# Estimates from a network trained on simulations (not simulated directly)

With ML-r²SCAN, we obtain for C<sub>2</sub>ReSc [P6<sub>3</sub>/mmc, no. 194] a largest site-resolved magnetic moment of 0.149 Bohr magnetons.
Calculations on Al-site Ti in AlAs<sub>2</sub>In [R3m, no. 160] with ML-r²SCAN+rVV10 with HSE06 band edges (remark: further charges may be stable) yield a (+1/0) donor level below the conduction band of 1.05 eV.